Machine-learning estimates, not calculations

SnS$_{2}$(0001)/CsBr(100) interface by ML-estimated r²SCAN+rVV10 → work of interfacial separation 0.16 J/m2
Mo$_{3}$Si(111)/K$_{2}$PdCl$_{6}$(111) interface by ML-estimated r²SCAN+rVV10 (remark: this method failed a lab check: work of separation) → work of interfacial separation 2.2 J/m2